Neural-network predictions for possibly hypothetical materials:

ML-r2SCAN meta-GGA run on Sr₂Cu₂F (C2/c) finished: plasmonic quality −ε1/ε2 at 633 nm = 0.4
ML-r2SCAN meta-GGA run on Mn3Zn (Pm-3m) finished: plasmonic quality −ε1/ε2 at 633 nm = 0.2
ML-r2SCAN meta-GGA run on LiRh5Pt2 (Pmm2) finished: plasmonic quality −ε1/ε2 at 633 nm = 1.0
ML-r2SCAN meta-GGA run on AlPd₆Co₂ (C2/m) finished: plasmonic quality −ε1/ε2 at 633 nm = 0.5
ML-r2SCAN meta-GGA run on YZr2Fe24PtAu11 (R3m) finished: plasmonic quality −ε1/ε2 at 633 nm = 0.2
ML-r2SCAN meta-GGA run on Er₄FeNi₃P₂ (P2₁/m) finished: plasmonic quality −ε1/ε2 at 633 nm = 0.0
ML-r2SCAN meta-GGA run on PbAu2 (Cmcm) finished: plasmonic quality −ε1/ε2 at 633 nm = 0.5
ML-r2SCAN meta-GGA run on Sr₂Mg₆Ge (Fm3̄m) finished: plasmonic quality −ε1/ε2 at 633 nm = 0.5
ML-r2SCAN meta-GGA run on Mg₂Si₃In (P4/mmm) finished: plasmonic quality −ε1/ε2 at 633 nm = 0.8
ML-r2SCAN meta-GGA run on Mo₆OSe₂ (C2/m) finished: plasmonic quality −ε1/ε2 at 633 nm = 0.0
ML-r2SCAN meta-GGA run on Sc3TcGa2 (P-3m1) finished: plasmonic quality −ε1/ε2 at 633 nm = 0.0
ML-r2SCAN meta-GGA run on Hf₃Ag₂Zn₄ (C2/m) finished: plasmonic quality −ε1/ε2 at 633 nm = 0.2
ML-r2SCAN meta-GGA run on CaMg₂Al₉ (R3̄m) finished: plasmonic quality −ε1/ε2 at 633 nm = 0.9
ML-r2SCAN meta-GGA run on Ta₃Al₂Ga₂Fe₆Ir₄ (P3m1) finished: plasmonic quality −ε1/ε2 at 633 nm = 0.0
ML-r2SCAN meta-GGA run on La₂Zn₃Sn (Fmmm) finished: plasmonic quality −ε1/ε2 at 633 nm = 0.1
ML-r2SCAN meta-GGA run on MnAlZnGa (R3̄m) finished: plasmonic quality −ε1/ε2 at 633 nm = 0.1
ML-r2SCAN meta-GGA run on Tl₂HgLiO₄ (P4/mmm) finished: plasmonic quality −ε1/ε2 at 633 nm = 0.0
ML-r2SCAN meta-GGA run on Er₂Ir₂Sn (Cmmm) finished: plasmonic quality −ε1/ε2 at 633 nm = 0.1
ML-r2SCAN meta-GGA run on FeCoPd₄Be₆ (P4/mmm) finished: plasmonic quality −ε1/ε2 at 633 nm = 0.3
ML-r2SCAN meta-GGA run on Ca₂Rh₅Ga₂Bi (P4/mbm) finished: plasmonic quality −ε1/ε2 at 633 nm = 0.1
ML-r2SCAN meta-GGA run on TaMn₁₀V₂Ga₅IrRu (Pm) finished: plasmonic quality −ε1/ε2 at 633 nm = 0.0
ML-r2SCAN meta-GGA run on La₈Co₂Pd₃ (C2/m) finished: plasmonic quality −ε1/ε2 at 633 nm = 0.2
ML-r2SCAN meta-GGA run on Y4PCO2 (P2/m) finished: plasmonic quality −ε1/ε2 at 633 nm = 0.0
ML-r2SCAN meta-GGA run on Ti₄CoIr (Fmm2) finished: plasmonic quality −ε1/ε2 at 633 nm = 0.0
ML-r2SCAN meta-GGA run on Ba₂CaSn₆ (P3̄m1) finished: plasmonic quality −ε1/ε2 at 633 nm = 0.1
ML-r2SCAN meta-GGA run on VPd₈In₂ (C2/m) finished: plasmonic quality −ε1/ε2 at 633 nm = 0.3
ML-r2SCAN+rVV10 run on LaPtP (I41md) finished: plasmonic quality −ε1/ε2 at 633 nm = 0.0
ML-r2SCAN+rVV10 run on Y4SbPS2 (P2/m) finished: plasmonic quality −ε1/ε2 at 633 nm = 0.0
ML-r2SCAN meta-GGA run on Hf₂PtZr (P4/nmm) finished: plasmonic quality −ε1/ε2 at 633 nm = 0.3
ML-r2SCAN meta-GGA run on Mn₄Ga₂Ge₈Ir₃Rh₃ (P4̄m2) finished: plasmonic quality −ε1/ε2 at 633 nm = 0.0
ML-r2SCAN meta-GGA run on Zr₂Ni₃IrSi₄ (P4̄m2) finished: plasmonic quality −ε1/ε2 at 633 nm = 0.0
ML-r2SCAN meta-GGA run on MgB2 (I41/amd) finished: plasmonic quality −ε1/ε2 at 633 nm = 1.0